These calculated values have been blurred a little, so none is exact.

Checked the approximate r²SCAN monovacancy formation energy for Rh-vacancy-assisted migration of Rh-site Pt in fcc rhodium metal and got about 1.84 eV.
The entry for Cu-vacancy-assisted migration of Cu-site W in fcc copper records the approximate r²SCAN monovacancy formation energy as about 1.25 eV.
The monovacancy formation energy for Pt-vacancy-assisted migration of Pt-site Ni in fcc platinum, according to approximate r²SCAN, is about 0.76 eV.
Checked the approximate r²SCAN monovacancy formation energy for Mo-vacancy-assisted migration of Mo-site W in bcc molybdenum and got about 2.93 eV.
For Cu-vacancy-assisted migration of Cu-site Ni in fcc copper, the approximate r²SCAN monovacancy formation energy is 1.4 eV.
For a system consisting of Mo-vacancy-assisted migration of Mo-site Ag in bcc molybdenum, the approximate r²SCAN monovacancy formation energy is 3.04 eV.
With the approximate r²SCAN functional, the monovacancy formation energy for Rh-vacancy-assisted migration of Rh-site Si in fcc rhodium metal works out to about 1.42 eV.
Modelling Ru-vacancy-assisted migration of Ru-site Si in hcp ruthenium with approximate r²SCAN, one finds that the monovacancy formation energy is about 3.01 eV.
Going by approximate r²SCAN, the monovacancy formation energy for Mo-vacancy-assisted migration of Mo-site Ge in bcc molybdenum should be 2.9 eV.
In the case of vanadium migration by the vacancy mechanism in Ag (Fm-3m, fcc, on Ag's site, paired with a vacancy of Ag), the monovacancy formation energy from approximate r²SCAN is 0.76 eV.
What does approximate r²SCAN give for the monovacancy formation energy of Al-vacancy-assisted migration of Al-site Cr in fcc aluminum (remark: The lowest form has the vacancy as far from the guest as the definition allows, so they may repel, and be kept together only by the definition)? 0.8 eV.
The monovacancy formation energy obtained with approximate r²SCAN for Mo migration by the vacancy mechanism in Ti (P63/mmc, hcp, on Ti's site, paired with a vacancy of Ti) is about 2.7 eV.
The approximate r²SCAN monovacancy formation energy for Rh-vacancy-assisted migration of Rh-site Co in fcc rhodium metal is 2.2 eV.
At the approximate r²SCAN level, the monovacancy formation energy for Nb-vacancy-assisted migration of Nb-site vanadium in bcc niobium is 2.85 eV.
Question: For Zn migration by the vacancy mechanism in Ru (P63/mmc, hcp, on Ru's site, paired with a vacancy of Ru), what is the monovacancy formation energy in approximate r²SCAN? Answer: 3.28 eV.
